None of the values below was calculated or measured; each is a machine-learned estimate of what the named method would yield. Some random noise has been added.

For the relaxed adhesion energy (work per area to split the interface, minimized over which surface keeps the impurity) of Ce(001) on Ta2C(01-12) (anti-CdI2 structure) with Cl impurities at 1.3e15 cm⁻² trapped beneath the film (remark: not checked against measurements), ML-r2SCAN yields 0.4 J/m2.
For Cu(111) deposited over C at 2/3 monolayer coverage on K2NiF4-type Sr2TiO4(001) (remark: not checked against measurements), the relaxed separation work (lower of the values for leaving the impurity on the film or on the substrate) expected from ML-r2SCAN is about 0.70 J/m².
The ML-r2SCAN value of the relaxed work of separation for Au(001) on TaC(001) (rock salt structure) with 3.8 atoms/nm² of O trapped beneath the film (remark: not checked against measurements) is 0.5 J/m².
According to ML-HSE06, the binding energy (drop in energy from two distant neutral defects to one neutral pair) for the nearest-neighbour pair of the Pt-on-N substitution and the C_O substitutional defect in orthorhombic Si2N2O equals 1.1 eV.
The ML-r2SCAN data give the interfacial work of separation for the Ga(010)/rutile-type TiO2(110) stack with 2.6 atoms/nm² of F between the layers (remark: not checked against measurements) as about 1.20 J/m².
The interfacial dopant segregation energy that ML-r2SCAN assigns to one S atom in an interstitial position at the Gd5Si3/Si(111) interface (remark: an idealized interface) is -4.8 eV.
The ML-HSE06 result for the capture energy (drop in energy on adding one neutral interstitial to the neutral cluster) of a vacant site bordered by three Te in substitutional positions in silicon with Pd at an interstitial site attached is 1.58 eV.
Turning to the F-on-C substitution adjacent to an extra W atom between lattice sites in 4H-SiC (remark: all defects neutral), the ML-HSE06 defect-pair binding energy amounts to 3.7 eV.
Evaluating the pairing energy (isolated neutral defects minus neutral pair, positive if bound) for the 1NN complex of an interstitial Sc atom with a single Hf atom replacing Ge in SiGe (F-43m) with ML-HSE06 gives 1.73 eV.
The ML-HSE06 functional places the neutral binding energy (referenced to the two isolated neutral defects, positive if pairing is favoured) for an extra Sc atom between lattice sites in the first coordination shell of interstitial Zn in TiO2 (P42/mnm) at about -0.54 eV.
The ML-HSE06 data give the neutral-state binding energy for the Sc_i defect directly beside the Co_i defect in α-Al2O3 as about 1.9 eV.
If you need the pair dissociation energy (energy needed to split the neutral pair into isolated neutral defects) for the first-neighbour pair formed by interstitial Hf and Hf at an interstitial site in Al2O3 (C2/m), ML-HSE06 gives about 0.5 eV.
Next is an extra Pt atom between lattice sites at the interface between ScSi (CrB type) and Si(111) (remark: an idealized interface), where ML-r2SCAN puts the best-site segregation energy (interface minus semiconductor interior) at -2.1 eV.
We report the ML-HSE06 binding energy (cost of moving the two defects far apart, all species neutral) for substitutional Bi on the O site and an interstitial Zr atom side by side in Al2O3 (R-3c) as 6.0 eV.
In ML-HSE06, the interstitial binding energy (relative to the existing neutral cluster and a distant neutral interstitial, positive if bound) associated with one Au atom in an interstitial position bound to the In3V complex in silicon is 3.3 eV.
